Approximate values: calculated results with some random noise added.

[approximate r²SCAN] The E(solute at interface) − E(solute in bulk InP) for Mg incorporated on Ga or In sites at the In₀.₅Ga₀.₅As/InP(001) heterojunction interface (0.72×10¹⁴ per cm²) is -0.1 eV.
If you need the interfacial segregation energy (Si bulk reference) for a substitutional C impurity (Ge or Si site) at the Ge-on-Si(001) interface (1.69×10¹⁴ per cm²), approximate HSE06 gives -0.1 eV.
Applied to Sn substituting for Ge at the interface between GaAs and the Ge(110) substrate (0.73×10¹⁴ per cm²), approximate r²SCAN gives the interfacial segregation energy (Ge bulk reference) as -0.09 eV.
For N in place of As at the interface of AlAs on GaAs(001) (1.56×10¹⁴ per cm²), the E(solute at interface) − E(solute in bulk AlAs) at the approximate HSE06 level of theory is about 0.03 eV.
The approximate r²SCAN E(solute at interface) − E(solute in bulk Si₀.₅Ge₀.₅) for S in place of Ge or Si at the interface of Si0.5Ge0.5 on Si(110) (1.19×10¹⁴ per cm²) (remark: the alloy is an ordered stand-in) is about 0.01 eV.
Next is antimony substituted for arsenic at the interface of AlAs grown on GaAs(001) (1.56×10¹⁴ per cm²), where approximate HSE06 puts the E(solute at interface) − E(solute in bulk GaAs) at 0.0 eV.
According to approximate r²SCAN, the E(solute at interface) − E(solute in bulk Si₀.₂₅Ge₀.₇₅) for Ge on (001)-oriented Si₀.₂₅Ge₀.₇₅ with As occupying Ge or Si lattice sites at the interface (0.79×10¹⁴ per cm²) (remark: the alloy is an ordered stand-in) equals about 0.03 eV.
System: Ge on (001)-oriented Si₀.₂₅Ge₀.₇₅ with Ga occupying Ge or Si lattice sites at the interface (0.79×10¹⁴ per cm²) (remark: the alloy is an ordered stand-in); functional: approximate r²SCAN; interfacial segregation energy (Ge bulk reference): 0.03 eV.
With approximate r²SCAN, the E(solute at interface) − E(solute in bulk GaN) for phosphorus substituted for nitrogen at the interface of AlN grown on GaN(0001) (0.71×10¹⁴ per cm²) is about 0.0 eV.
The approximate HSE06 result for the E(solute at interface) − E(solute in bulk Si₀.₇₅Ge₀.₂₅) of N in place of Ge or Si at the interface of Si0.75Ge0.25 on Si(001) (1.69×10¹⁴ per cm²) (remark: another sort of site lies lower; the alloy is an ordered stand-in; a nearly equal site gives another shift) is 0.00 eV.
Property: interfacial segregation energy (Si bulk reference); system: Na_i at the Ge/Si(110) heterointerface (1.59×10¹⁴ per cm²); approximate r²SCAN value: -0.3 eV.
Within approximate r²SCAN, the E(solute at interface) − E(solute in bulk In₀.₅Ga₀.₅As) for phosphorus substituted for arsenic at the interface of In₀.₅Al₀.₅As grown on In₀.₅Ga₀.₅As(001) (0.72×10¹⁴ per cm²) comes to 0.0 eV.
